Machine-learning estimates, not calculations

estimated HSE06 predicts that In on the Zr site next to a Cl interstitial in monoclinic ZrO2 has a neutral-state association energy of 2.42 eV.
surrogate HSE06 predicts that a phosphorus atom at an interstitial site beside yttrium on the indium site in zinc-blende InP has a binding energy of the 0 complex of 0.31 eV.
ML-HSE06 predicts that an iron atom at an interstitial site next to a hydrogen atom at an interstitial site in diamond has a pair binding energy for a Fermi level at the valence band's top of -0.09 eV.
ML-predicted HSE06 predicts that a single F interstitial paired with the Si_Sn substitutional defect at nearest-neighbour distance in rutile SnO2 in P42/mnm has a pair binding energy for a Fermi level at the conduction band's bottom of 0.21 eV.
ML-HSE06 gives sulfur on the oxygen site beside an I_O substitution in monoclinic HfO2 a binding energy (positive if they attract) (between neutral defects) of 0.77 eV.
ML-HSE06 predicts that Be on Si's site next to interstitial Si in Si-I has a complex binding energy, Be_Si(-2) + Si_i(+2) + h⁺ → Be_Si–Si_i(+1) of 3.23 eV.
ML-HSE06 predicts that a complex of P at an O site and interstitial C in wurtzite ZnO has a binding energy at E_F = mid-gap of 2.12 eV.
ML-predicted HSE06 gives the Mg-on-Al substitution immediately neighbouring the S-on-O substitution in alpha-Al2O3 in R-3c a binding energy at E_F = mid-gap of 0.01 eV.
ML-estimated HSE06 gives a single Mg atom replacing C as a nearest neighbour of S substituting for C in 4H-SiC a charge-neutral pair binding energy of 3.89 eV.
surrogate HSE06 predicts that a complex of a Re atom occupying an Al site and W at an Al site in zinc-blende AlAs in F-43m has a stabilization energy of the pair in Re_Al(0) + W_Al(+1) → Re_Al–W_Al(+1) of 0.4 eV.
estimated HSE06 predicts that a nearest-neighbor pair of a V_In vacancy and Y substituting for In in CuAu-I ordered InGaAs2 in P-4m2 (an ordered alloy) has a binding energy (positive if they attract) (Y_In(0) + v_In(-1) → Y_In–v_In(-1)) of 0.17 eV.
ML-predicted HSE06 predicts that the first-neighbour pair formed by the Lu_Ga substitutional defect and Al on the Ga sublattice in α-GaN has a binding energy for Al_Ga(0) + Lu_Ga(0) → Al_Ga–Lu_Ga(0) of 0.02 eV.
estimated HSE06 gives the Y-on-Si substitution next to F at an interstitial site in alpha-quartz SiO2 in P3221 a binding energy evaluated at the conduction band's bottom of -0.19 eV.
ML-HSE06 predicts that one La atom in place of a host Si atom in the first coordination shell of Ca on the Si sublattice in β-Si3N4 has an association energy for Ca_Si(0) + La_Si(+1) → Ca_Si–La_Si(+1) of 1.62 eV.
ML-estimated HSE predicts that a pair made of beryllium in an interstitial position and vanadium in an interstitial position in w-aluminum nitride has a complex binding energy for Fermi level in the middle of the gap (isolated defects minus complex) of -0.56 eV.
surrogate HSE06 predicts that F at an O site paired with a N atom at an interstitial site in beta-Ga2O3 in C2/m has a pair binding energy (F_O(+1) + N_i(0) → F_O–N_i(+1)) of 0.13 eV.